Crystal	Space group	Case	Method	Remark	Result
CdVTa$_2$O$_8$(010) surface	P2$_1$/c, #14	from the bulk band edges	ML-HSE06 hybrid DFT	-	ionization potential (IP) 7.3 eV
Fm-3m ThO2(111) on Amm2 BaTiO3(100)	-	-	ML-r2SCAN+rVV10 with HSE06 band edges	-	E$_v$(film) - E$_v$(substrate) 0.0 eV
amorphous Ge37Te49Se14	-	-	ML-r2SCAN+rVV10	a learned potential made the glass	mass per unit volume 5.2 g/cm^3
CdAu$_2$SiSe$_2$S$_2$	C2, #5	$\mathrm{v_{Se}}$ center, under the most favorable growth conditions for the defect	ML-r2SCAN with HSE06 band edges	further charges may be stable	defect formation energy with E$_F$ halfway between the VBM and CBM 1.7 eV
SrAgPaS$_4$	Imma, #74	-	ML-r2SCAN+rVV10	-	effective mass of a hole (m*$_h$) 1.3 m0
crystalline TaZrN2 on amorphous ZrO2 with 4.5 O/nm² between them	-	-	ML-r2SCAN meta-GGA	a learned potential made the glass	W$_{sep}$ (unrelaxed) 5.3 J m⁻²
In0.75Ga0.25As/Al0.4375Ga0.5625As on GaAs(001)	-	-	ML-HSE06 + SOC	this method failed a lab check	E$_v$(first layer) - E$_v$(second layer) 0.5 eV
Li$_3$AlF$_6$	R3, #146	300 K	ML-r2SCAN meta-GGA	-	monoisotopic lattice thermal conductivity 4 W m-1 K-1